Task: estimate the ML-r2SCAN+rVV10 result for Cl4 S1 Sc4 in #12.
Answer: luminous transmittance of a 10 nm thick film 57.4 %

Q: What does ML-r2SCAN give for Au15 Hf1 In2 Sc12 in #112?
A: The luminous transmittance of a 10 nm thick film is 42.2 %.